Machine-learning estimates, not calculations

- HfZrO4 (space group Pc), Ba on Hf's site next to Sc on Hf's site, an ordered alloy: estimated HSE06 binding energy E_b (Ba_Hf• + Sc_Hf′ → (Ba_Hf–Sc_Hf)×, isolated defects minus complex) 0.74 eV
- ZnO (zinc(II) oxide), interstitial Co atom neighboring an interstitial K atom (Co_i–K_i): ML-HSE06 (remark: shallow levels aren't counted) transition level ε(2+/3+) measured from the VBM 0.81 eV
- ZrSiO4 (zirconium orthosilicate) (space group I4_1/amd), N diffusing interstitially, zircon-type, -1 charge state: ML-predicted HSE06 migration barrier 1.46 eV
- Si (elemental silicon), Se substitutional neighboring an interstitial Na atom (Se_Si–Na_i): estimated HSE06 binding energy E_b (Se_Si× + Na_i• → (Se_Si–Na_i)•, isolated defects minus complex) 0.48 eV